Learned estimates of DFT results for known or invented materials (not calculations).

We ran ML-HSE on V2O3(OH)3(102) surface (space group P-1, #2) (from the bulk band edges) and found that its ionization potential is 7.26 eV.